# Predictions of a model fitted to DFT for real and hypothetical materials

Calculations on amorphous Se94Ta6 oxide with ML-r2SCAN+rVV10 (remark: a learned potential made the glass) yield an elastic modulus of 39.5 GPa.
With ML-r2SCAN+rVV10 with HSE06 band edges, we obtain for a Pd(111) contact to 1L-SnSe2 (remark: this method failed a lab check) a Φ_Bn of 0.15 eV.
With ML-PBEsol, we obtain for Sn8Zn7PdO16 (Cmcm, no. 63) an E_form of -1.30 eV/atom.
Calculations on CaBiVO5 (P2_1/c, no. 14) with ML-r2SCAN yield a valence-band hole effective mass of 3.8 m_0.
With ML-r2SCAN+rVV10, we obtain for a Mg(10-10)/NbRu(111) junction (remark: this method failed a lab check) a separation work of 3.05 J/m2.
Calculations on YV6WO17 (P-1, no. 2) with ML-r2SCAN+U yield an estimated band gap of 0.73 eV.
With ML-r2SCAN, we obtain for Sr10Ca5Si4Ge2Bi3 (I-42d, no. 122) a shear modulus G of 24.5 GPa.
Calculations on Y2CrS3 (I4/mmm, no. 139) with ML-r2SCAN yield a K_0 of 87 GPa.
Calculations on a carbon vacancy in Al2Ga8MoC3N8 (P2_1/m, no. 11) with ML-DD-RSH-CAM (remark: further charges may be stable) yield a (−1/0) acceptor level above the valence band of 1.46 eV.
With ML-r2SCAN+rVV10 with HSE06 band edges, we obtain for Nb(110) on Ca-ended CaTiO3(010) (orthorhombic perovskite structure) a Φ_Bn of 0.20 eV.
With ML-r2SCAN, we obtain for a dilute Zr solute in Ag (P63/mmc) a solution energy relative to the elemental solute of 0.44 eV.
With ML-r2SCAN, we obtain for Mg3ZrPtN (C2/m, no. 12) a ħω_p of 3.59 eV.